Machine-learning estimates, not calculations

- monoclinic HfO2 (space group P21/c), interstitial Hf next to interstitial vanadium (V, which isn't a vacancy): ML-estimated DFT-HSE06 (remark: shallow levels aren't counted) (0/−) level relative to the valence band maximum 4.92 eV